Estimated by a model fitted to DFT

Q: What does ML-r2SCAN+rVV10 give for P-3m1 Zr5Te6(10-10) on P21/m Ir4Si5(001)?
A: The ideal work of separation is 1.94 J/m2.

Q: What does ML-r2SCAN+rVV10 give for Pm-3m TbHg (100) on a P63/mmc NiAs (10-10) substrate?
A: The ideal work of separation is 3.16 J/m2.

Task: estimate the ML-r2SCAN+rVV10 result for Fm-3m PtSn2 (110) on a F-43m InSb (100) substrate (remark: this method failed a lab check: work of separation).
Answer: ideal work of separation 0.78 J/m2

Q: What does ML-r2SCAN+rVV10 give for P-31m CdAs2O6 (10-10) on an I4/mmm SrO2 (001) substrate?
A: The ideal work of separation is 0.92 J/m2.

Q: What does ML-r2SCAN+rVV10 give for P21/m TaSe3 (10-2) on a Pnma Sr3GeO (100) substrate (remark: this method failed a lab check: work of separation)?
A: The ideal work of separation is 1.41 J/m2.

Q: What does ML-r2SCAN+rVV10 give for P-3m1 MgBe2N2 (0001) on a P63/mmc ScAl3C3 (0001) substrate?
A: The ideal work of separation is 0.89 J/m2.

Q: What does ML-r2SCAN+rVV10 give for Pnma Ni2Si (001) on a Fm-3m BaF2 (110) substrate (remark: this method failed a lab check: work of separation)?
A: The ideal work of separation is 0.7 J/m2.

Task: estimate the ML-r2SCAN+rVV10 result for P42/mnm CrO2 (101) on a Cmcm Pd3Te2 (010) substrate.
Answer: ideal work of separation 1.15 J/m2

Q: What does ML-r2SCAN+rVV10 give for I41md TaP (101) on a Pnma NiSi (111) substrate?
A: The ideal work of separation is 3.84 J/m2.

Task: estimate the ML-r2SCAN+rVV10 result for P42/n Hf3Ge (100) on a P63/mmc AlTi4N3 (0001) substrate.
Answer: ideal work of separation 3.75 J/m2

Q: What does ML-r2SCAN+rVV10 give for Fm-3m PbTe (111) on a Pn-3m SiC2N4 (111) substrate?
A: The ideal work of separation is 0.72 J/m2.

Task: estimate the ML-r2SCAN+rVV10 result for P4/mmm FePt (100) on an I41/amd WB (001) substrate.
Answer: ideal work of separation 4.82 J/m2